Surrogate-model predictions:

ML-DD-RSH-CAM predicts that Te on V's site in Rb2AgVTe4 (Fddd) (remark: further charges may be stable) has an acceptor level (1-/0) above Ev of 1.05 eV.